Rough figures, taken from calculations and perturbed at random

{"formula": "4H-SiC", "case": "substitutional S on the C site", "xc": "approximate HSE06 hybrid DFT", "(+2/+1) double donor level below the conduction band [eV]": 1.45}
{"formula": "h-BN", "sg": "P63/mmc", "case": "B vacancy", "xc": "approximate HSE06 hybrid DFT", "remark": "v_B can rearrange into a lower defect", "(−1/−2) double acceptor level above the valence band [eV]": 3.8}
{"formula": "sapphire (Al₂O₃)", "case": "H-vacancy pair (Hᵢ–Vac_{Al})", "xc": "approximate HSE06 hybrid DFT", "remark": "the host may rearrange around v_Al–H_i(+2); the host may rearrange around v_Al–H_i(+1)", "(+2/+1) double donor level above the valence band [eV]": 0.23}
{"formula": "zinc-blende InP", "sg": "F-43m", "case": "C on P's site next to P on In's site", "xc": "approximate HSE06 hybrid DFT", "pair binding energy (isolated defects minus complex) for (C_{P}-P_{In})⁰ from C_{P}⁻¹ + P_{In}⁺¹ [eV]": 0.52}